formula	symmetry	method	RMS Fermi velocity [×10⁵ m/s]
MgRuRh6	R3	ML-r²SCAN	3.33
Ti6MnP2	P-62m	ML-r²SCAN	2.26
YSi4Hf3	P4/mmm	ML-r²SCAN	5.33
Ta6PdIn	P4/mmm	ML-r²SCAN	2.96